AuSn(10-11) on a BaMg2P2(10-11) substrate
functional: ML-r2SCAN+rVV10 with HSE06 band edges
remark: this method failed a lab check
electron barrier: 0.66 eV

Au(111) on a Cu2MgSiS4(110) substrate
functional: ML-r2SCAN+rVV10 with HSE06 band edges
remark: this method failed a lab check
electron barrier: 2.07 eV